Estimates for ideal, clean interfaces

{"formula": "PdCoO2(01-12)/Rb2P3(111) stack", "xc": "ML-estimated r2SCAN+rVV10", "remark": "this method failed a lab check: work of separation", "work of separation [J m-2]": 0.85}
{"formula": "rhombohedral CuAlO2(01-12)/Pb2OClF(010) stack", "xc": "ML-estimated r2SCAN+rVV10", "work of separation [J m-2]": 0.65}
{"formula": "Ni3S2(10-11)/RbMnF3(100) stack", "xc": "ML-estimated r2SCAN+rVV10", "remark": "this method failed a lab check: work of separation", "work of separation [J m-2]": 0.77}
{"formula": "tetragonal YSi2(001)/tetragonal BaTiO3(100) stack", "xc": "ML-estimated r2SCAN+rVV10", "remark": "this method failed a lab check: work of separation", "work of separation [J m-2]": 1.64}
{"formula": "ScAl3(110)/ThNiSn(110) stack", "xc": "ML-estimated r2SCAN+rVV10", "remark": "this method failed a lab check: work of separation", "work of separation [J m-2]": 1.96}
{"formula": "NiSi2(111)/TaP(103) stack", "xc": "ML-estimated r2SCAN+rVV10", "work of separation [J m-2]": 1.86}
{"formula": "Pm-3m LuPd(110) on Im-3m Ta(111)", "xc": "ML-estimated r2SCAN+rVV10", "work of separation [J m-2]": 3.05}
{"formula": "Pm-3m TiRe(100) on P4/nmm NaMgAs(001)", "xc": "ML-estimated r2SCAN+rVV10", "remark": "this method failed a lab check: work of separation", "work of separation [J m-2]": 1.14}
{"formula": "Ta-terminated Ta2B(001) (CuAl2 type) with a CoAl(110) overlayer", "xc": "ML-estimated r2SCAN+rVV10", "remark": "this method has passed no lab check, and failed one on pairs that react", "work of separation [J m-2]": 4.45}
{"formula": "Fm-3m ThGe(100) on I4/mcm V5Si3(100)", "xc": "ML-estimated r2SCAN+rVV10", "work of separation [J m-2]": 3.03}
{"formula": "Pm-3m CuAu3(100) on P42/mnm MnF2(100)", "xc": "ML-estimated r2SCAN+rVV10", "remark": "this method failed a lab check: work of separation", "work of separation [J m-2]": 0.62}
{"formula": "GdScO3(001)/BeS(110) stack", "xc": "ML-estimated r2SCAN+rVV10", "work of separation [J m-2]": 1.45}
{"formula": "CrO2(100)/AgInS2(101) stack", "xc": "ML-estimated r2SCAN+rVV10", "remark": "this method failed a lab check: work of separation", "work of separation [J m-2]": 0.89}
{"formula": "MnPt(001)/YB2(11-20) stack", "xc": "ML-estimated r2SCAN+rVV10", "work of separation [J m-2]": 3.17}
{"formula": "ScAs(100)/NiSb(10-11) stack", "xc": "ML-estimated r2SCAN+rVV10", "work of separation [J m-2]": 1.65}
{"formula": "Ni3Si(110)/TaGe2(0001) stack", "xc": "ML-estimated r2SCAN+rVV10", "work of separation [J m-2]": 4.25}